{"formula": "La2FeC2", "sg": "I4/mmm, tetragonal", "xc": "ML-r2SCAN", "ρλ product along the best axis [×10⁻¹⁶ Ω m²]": 22.1}